Rough figures, taken from calculations and perturbed at random

- corundum (Al2O3), C_O–Cu_i complex: approximate DFT-HSE06 (remark: C_O–Cu_i(+5) can rearrange into a lower defect; C_O–Cu_i(+5) may not be converged; C_O–Cu_i(+4) may not be converged; the host may rearrange around C_O–Cu_i(+5); a level of C_O–Cu_i may be missing) (4+/5+) level relative to the valence band maximum 0.8 eV
- monoclinic ZrO2 (space group P21/c), Al on Zr's site next to a vacancy of O: approximate DFT-HSE06 (+/2+) level relative to the valence band maximum 0.49 eV
- cubic Y2O3 (space group Ia-3, cubic), Zr_Y: approximate DFT-HSE06 (0/+) level relative to the valence band maximum 5.42 eV
- m-HfO2, Ba_Hf–S_O complex: approximate DFT-HSE06 (2-/0) level relative to the valence band maximum 2.96 eV
- wurtzite AlN, Hf_Al–Li_Al complex: approximate DFT-HSE06 (0/+) level relative to the valence band maximum 0.8 eV
- zincblende BAs, As_B–Be_B complex: approximate DFT-HSE06 (-/0) level relative to the valence band maximum 0.97 eV
- α-quartz SiO2, Hf_Si–Cu_i complex: approximate DFT-HSE06 (remark: the host may rearrange around Hf_Si–Cu_i(-1)) (-/+) level relative to the valence band maximum 5.46 eV
- wurtzite GaN, Be_Ga–F_i complex: approximate DFT-HSE06 (remark: Be_Ga–F_i can rearrange into a lower defect) (-/0) level relative to the valence band maximum 1.74 eV
- HfZrO4 (space group Pc), Ga on Hf's site next to a vacancy of O, an ordered alloy: approximate DFT-HSE06 (+/2+) level relative to the valence band maximum 0.27 eV
- diamond cubic Si (space group Fd-3m), Au on Si's site next to B on Si's site: approximate DFT-HSE06 (remark: at or just beyond a band edge in HSE06) (+/2+) level relative to the valence band maximum 0.1 eV
- cubic GaAs, B_Ga–H_i complex: approximate DFT-HSE06 (-/0) level relative to the valence band maximum 0.41 eV